Estimated by a model fitted to DFT

Formula & Method & Remark & Work of separation [J/m²] \\
\hline
Pm-3m BaZrO3(110) on P-4m2 AlInAs2(100) [zincblende (110)] & ML-r2SCAN+rVV10 & - & 1.7 \\
Cmcm YGe$_{3}$ (010) on top of R$\bar{3}$m CuRhO$_{2}$ (01$\bar{1}$2) & ML-r2SCAN+rVV10 & this method failed a lab check: work of separation & 3.3 \\
Cmc2$_{1}$ ZrGeTe$_{4}$ (010) on top of Pm$\bar{3}$m KMgH$_{3}$ (110) & ML-r2SCAN+rVV10 & - & 0.5 \\
Pnnm Pd$_{2}$B (010) on top of Im$\bar{3}$m Nb (110) & ML-r2SCAN+rVV10 & - & 3.9 \\
Im$\bar{3}$m Fe (100) on top of F$\bar{4}$3m InAs (100) & ML-r2SCAN+rVV10 & this method failed a lab check: work of separation & 2.4 \\
Fm-3m Pt(111) on P21 HfZrO4(102) [ferroelectric hafnia (210)] & ML-r2SCAN+rVV10 & this method failed a lab check: work of separation & 1.5 \\
Pm$\bar{3}$m VRh$_{3}$ (110) on top of P6/mmm YB$_{2}$ (10$\bar{1}$1) & ML-r2SCAN+rVV10 & - & 4.1 \\
Pm$\bar{3}$n V$_{3}$Sb (110) on top of Pnma Ni$_{2}$Ge (100) & ML-r2SCAN+rVV10 & - & 4.5 \\
I$\bar{4}$2m Zr$_{3}$GeO$_{8}$ (001) on top of Pna2$_{1}$ CdP$_{2}$ (010) & ML-r2SCAN+rVV10 & - & 0.6 \\
P6$_{3}$/mmc Ti$_{2}$AlC (0001) on top of I4/mmm In (110) & ML-r2SCAN+rVV10 & - & 3 \\
P4/mmm CuAu (110) on top of P2/c GdTaO$_{4}$ (010) & ML-r2SCAN+rVV10 & this method failed a lab check: work of separation & 0.8 \\
I4$_{1}$/a BaAu$_{2}$O$_{4}$ (100) on top of Pmn2$_{1}$ Cu$_{3}$PSe$_{4}$ (110) & ML-r2SCAN+rVV10 & - & 1.4 \\
Imma BaPbO$_{3}$ (121) on top of Fd$\bar{3}$m MgRh$_{2}$O$_{4}$ (110) & ML-r2SCAN+rVV10 & - & 2.5 \\
P-3m1 Sb2Te(0001) on Cmce CoGe2(201) & ML-r2SCAN+rVV10 & - & 1 \\
P4/mbm Hf$_{3}$Ge$_{2}$ (110) on top of P$\bar{6}$m2 WC (10$\bar{1}$1) & ML-r2SCAN+rVV10 & - & 4.3 \\
P$\bar{6}$m2 MoC (10$\bar{1}$0) on top of Pm$\bar{3}$m NbRh$_{3}$ (111) & ML-r2SCAN+rVV10 & - & 5.3 \\